Task: estimate the ML-r²SCAN+rVV10 result for a-Zn$_{0.57}$In$_{0.27}$Ga$_{0.16}$O$_{x}$ (remark: a learned potential made the glass).
Answer: material density 5.93 g/cm^3

Q: What does ML-r²SCAN+rVV10 give for a-Ta$_{0.76}$Ge$_{0.24}$O$_{2.38}$ (remark: a learned potential made the glass)?
A: The material density is 6.69 g/cm^3.

Q: What does ML-r²SCAN+rVV10 give for a-Ge$_{0.56}$As$_{0.13}$Se$_{0.31}$ (remark: a learned potential made the glass)?
A: The material density is 4.92 g/cm^3.

Q: What does ML-r²SCAN+rVV10 give for a-Si$_{0.46}$Al$_{0.34}$B$_{0.2}$O$_{1.73}$ (remark: a learned potential made the glass)?
A: The material density is 2.34 g/cm^3.

Q: What does ML-r²SCAN+rVV10 give for a-In$_{0.5}$Hf$_{0.28}$Zn$_{0.18}$Si$_{0.04}$O$_{1.57}$ (remark: a learned potential made the glass)?
A: The material density is 7.31 g/cm^3.

Q: What does ML-r²SCAN+rVV10 give for a-Hf$_{0.56}$Si$_{0.17}$Y$_{0.14}$Ti$_{0.13}$O$_{1.93}$ (remark: a learned potential made the glass)?
A: The material density is 7.01 g/cm^3.

Q: What does ML-r²SCAN+rVV10 give for a-Bi$_{0.33}$Te$_{0.33}$S$_{0.34}$ (remark: a learned potential made the glass)?
A: The material density is 5.71 g/cm^3.

Task: estimate the ML-DFT-r2SCAN result for a-B-Si (36 at.% Si, balance B) (remark: a learned potential made the glass).
Answer: material density 4.31 g/cm^3

Task: estimate the ML-r²SCAN+rVV10 result for a-Sn$_{0.44}$Ga$_{0.36}$Si$_{0.2}$O$_{1.82}$ (remark: a learned potential made the glass).
Answer: material density 5.27 g/cm^3

Task: estimate the ML-DFT-r2SCAN result for Co-Ti amorphous alloy (10 at.% Ti, balance Co) (remark: a learned potential made the glass).
Answer: material density 8.41 g/cm^3

Task: estimate the ML-r²SCAN+rVV10 result for a-Ge$_{0.11}$Sb$_{0.19}$Se$_{0.7}$ (remark: a learned potential made the glass).
Answer: material density 4.70 g/cm^3

Task: estimate the ML-r²SCAN+rVV10 result for amorphous Ti62Si38 oxynitride with 60% N (remark: a learned potential made the glass).
Answer: material density 3.67 g/cm^3

Q: What does ML-r²SCAN+rVV10 give for amorphous boron silicon oxynitride (Si/(B+Si) = 0.44, N/(N+O) = 0.24) (remark: a learned potential made the glass)?
A: The material density is 2.11 g/cm^3.

Task: estimate the ML-DFT-r2SCAN result for amorphous Co85Nb10Y5 (remark: a learned potential made the glass).
Answer: material density 8.52 g/cm^3

Task: estimate the ML-DFT-r2SCAN result for a-Zn$_{0.09}$P$_{0.91}$ (remark: a learned potential made the glass).
Answer: material density 3.18 g/cm^3

Task: estimate the ML-r²SCAN+rVV10 result for amorphous Al52Sn33Ga15 oxide (remark: a learned potential made the glass).
Answer: material density 4.90 g/cm^3

Q: What does ML-r²SCAN+rVV10 give for amorphous Al31C29Ge21Sr19 oxide (remark: a learned potential made the glass)?
A: The material density is 3.57 g/cm^3.

Q: What does ML-r²SCAN+rVV10 give for a-Sn$_{0.41}$W$_{0.3}$Zn$_{0.29}$O$_{2.01}$ (remark: a learned potential made the glass)?
A: The material density is 6.39 g/cm^3.

Q: What does ML-r²SCAN+rVV10 give for a-Al$_{0.77}$Sr$_{0.12}$Hf$_{0.11}$O$_{1.5}$ (remark: a learned potential made the glass)?
A: The material density is 4.15 g/cm^3.

Task: estimate the ML-r²SCAN+rVV10 result for a-Si$_{0.53}$Ge$_{0.27}$Mg$_{0.2}$O$_{1.8}$ (remark: a learned potential made the glass).
Answer: material density 2.92 g/cm^3

Q: What does ML-DFT-r2SCAN give for Fe$_{0.81}$Co$_{0.06}$Si$_{0.08}$B$_{0.05}$ amorphous alloy (remark: a learned potential made the glass)?
A: The material density is 7.38 g/cm^3.

Q: What does ML-r²SCAN+rVV10 give for a-Si$_{0.7}$Sc$_{0.3}$O$_{1.85}$ (remark: a learned potential made the glass)?
A: The material density is 2.65 g/cm^3.

Task: estimate the ML-r²SCAN+rVV10 result for a-As$_{0.26}$Te$_{0.45}$Se$_{0.29}$ (remark: a learned potential made the glass).
Answer: material density 5.12 g/cm^3

Task: estimate the ML-r²SCAN+rVV10 result for a-Zr$_{0.76}$Ta$_{0.18}$Sc$_{0.06}$O$_{2.06}$ (remark: a learned potential made the glass).
Answer: material density 6.00 g/cm^3

Q: What does ML-r²SCAN+rVV10 give for a-Zr$_{0.52}$Si$_{0.26}$La$_{0.22}$O$_{1.89}$ (remark: a learned potential made the glass)?
A: The material density is 4.95 g/cm^3.

Q: What does ML-r²SCAN+rVV10 give for amorphous Bi10Se90 (remark: a learned potential made the glass)?
A: The material density is 4.61 g/cm^3.

Q: What does ML-r²SCAN+rVV10 give for amorphous Ge27Sn5Se65Te3 (remark: a learned potential made the glass)?
A: The material density is 4.33 g/cm^3.

Task: estimate the ML-r²SCAN+rVV10 result for amorphous Ge21Te38S41 (remark: a learned potential made the glass).
Answer: material density 4.08 g/cm^3

Task: estimate the ML-r²SCAN+rVV10 result for amorphous silicon zirconium aluminum boron oxynitride (Zr/(Si+Zr+Al+B) = 0.19, Al/(Si+Zr+Al+B) = 0.18, B/(Si+Zr+Al+B) = 0.15, N/(N+O) = 0.86) (remark: a learned potential made the glass).
Answer: material density 3.51 g/cm^3

Q: What does ML-DFT-r2SCAN give for Fe$_{0.76}$Si$_{0.07}$P$_{0.17}$ amorphous alloy (remark: a learned potential made the glass)?
A: The material density is 6.99 g/cm^3.

Task: estimate the ML-r²SCAN+rVV10 result for amorphous silicon hafnium oxynitride (Hf/(Si+Hf) = 0.29, N/(N+O) = 0.65) (remark: a learned potential made the glass).
Answer: material density 5.07 g/cm^3

Task: estimate the ML-r²SCAN+rVV10 result for a-Ti$_{0.6}$Ge$_{0.4}$O$_{2}$ (remark: a learned potential made the glass).
Answer: material density 3.92 g/cm^3